{"formula": "C₉H₁₁I₃O₄", "sg": "P2₁, monoclinic", "xc": "ML-HSE06 hybrid DFT", "predicted band gap [eV]": 3.59}
{"formula": "Cu₃Ge₂O₁₃Si₄Tl₄", "sg": "C2/m, monoclinic", "xc": "ML-HSE06 hybrid DFT", "predicted band gap [eV]": 2.26}